Machine-learning estimates, not calculations

formula & method & remark & work of separation W_sep [J/m²] \\
\hline
orthorhombic TiGe2(111)/cubic BaTe(100) & surrogate r²SCAN+rVV10 & this method failed a lab check: work of separation & 0.6 \\
cubic CsH(110)/cubic ScPdSb(110) & surrogate r²SCAN+rVV10 & - & 1.3 \\
cubic LaCd(100)/rhombohedral RbSmS2(11-20) & surrogate r²SCAN+rVV10 & this method failed a lab check: work of separation & 1.4 \\
tetragonal CuAlSe2(110)/orthorhombic MoO3(100) & surrogate r²SCAN+rVV10 & - & 0.6 \\